{"compound": "a-(WO3)0.65(SiO2)0.27(SnO2)0.08", "method": "ML-r2SCAN", "remark": "a learned potential made the glass", "static dielectric constant": 8}
{"compound": "a-(Al2O3)0.678(HfO2)0.261(Y2O3)0.061", "method": "ML-r2SCAN", "remark": "a learned potential made the glass", "static dielectric constant": 11}
{"compound": "a-(Al2O3)0.29(ZrO2)0.465(SiO2)0.245", "method": "ML-r2SCAN", "remark": "a learned potential made the glass", "static dielectric constant": 12}
{"compound": "a-Mg0.63P0.24La0.13O1.164N0.174", "method": "ML-r2SCAN", "remark": "a learned potential made the glass", "static dielectric constant": 11}
{"compound": "a-(SnO2)0.472(In2O3)0.194(Li2O)0.194(GeO2)0.139", "method": "ML-r2SCAN", "remark": "a learned potential made the glass", "static dielectric constant": 14}
{"compound": "a-(SiO2)0.901(B2O3)0.038(Ta2O5)0.033(In2O3)0.027", "method": "ML-r2SCAN", "remark": "a learned potential made the glass", "static dielectric constant": 4.5}
{"compound": "a-Ge27As17Sb9Se47", "method": "ML-r2SCAN", "remark": "a learned potential made the glass", "static dielectric constant": 15}
{"compound": "a-Ge23As35S42", "method": "ML-r2SCAN", "remark": "a learned potential made the glass", "static dielectric constant": 10}
{"compound": "a-Hf0.74Lu0.26O1.528N0.228", "method": "ML-r2SCAN", "remark": "a learned potential made the glass", "static dielectric constant": 20}
{"compound": "amorphous Al38Hf32Ta30 oxide", "method": "ML-r2SCAN", "remark": "a learned potential made the glass", "static dielectric constant": 15}
{"compound": "a-As34Sb27Te22Se17", "method": "ML-r2SCAN", "remark": "a learned potential made the glass", "static dielectric constant": 29}
{"compound": "a-(Ta2O5)0.78(Al2O3)0.22", "method": "ML-r2SCAN", "remark": "a learned potential made the glass", "static dielectric constant": 15}